ML estimates for materials that may not exist (not first-principles results).

BaSrCoH6S6 in R3 by ML-DFT-HSE06 => ε∞ 4.0
Na2B10H10 in P6422 by ML-DFT-HSE06 => ε∞ 2.7
NaMnMoO5 in Cm by ML-r2SCAN+U and HSE06 => ε∞ 3.9
Li4Sc7Cu2BiO18 in P31m by ML-DFT-r2SCAN => ε∞ 5.9
PrOF in P4/nmm by ML-DFT-r2SCAN => ε∞ 3.4
BaBi2O4 in R-3m by ML-DFT-HSE06 => ε∞ 4.2
RbNaMnTe2 in Pmma by ML-DFT-HSE06 => ε∞ 4.6
MgCa2O3 in Cc by ML-B3LYP => ε∞ 3.1
U3Se8(SeH)2 in P-1 by ML-DFT-HSE06 => ε∞ 7.2
Ac3ZrTiO7 in P-1 by ML-DFT-HSE06 => ε∞ 5.1
Cs3Na2ScBr8 in P-3m1 by ML-DFT-r2SCAN => ε∞ 2.8
Sr2SiO4 in Pnma by ML-HSE06, on the structure from r2SCAN0 => ε∞ (HSE06) 2.8